At the ML-HSE level, Nb8Si11As5 (Amm2) shows an estimated electronic band gap of 0.0 eV.
At the ML-r2SCAN+rVV10 level, orthorhombic Ca<sub>3</sub>GeO (121)/tetragonal calcium molybdate (001) (remark: this method failed a lab check) shows a work per unit area to separate the interface into two free surfaces of 1.0 J/m2.
At the ML-r²SCAN level, Sr<sub>2</sub>Rh<sub>7</sub>As<sub>6</sub> (No. 187) shows a formation enthalpy of -0.8 eV atom⁻¹.
At the ML-HSE level, Mn on K's site in K3NO4 (Pnma) (remark: further charges may be stable) shows a (0/−1) acceptor level above the valence band of 5.3 eV.